1. melt-quenched amorphous SiYOxNy (Si:Y = 72:28, O:N = 72:28): ML-r²SCAN+rVV10 (remark: a learned potential made the glass) Young's modulus 113 GPa